| formula | symmetry | functional | result |
|---|---|---|---|
| LaMg3As3(01-15) | #148 | ML-r²SCAN | ionization energy 4.31 eV |
| Mg5Au10Ge16(211) | #216 | ML-r²SCAN | surface energy γ 0.73 J/m^2 |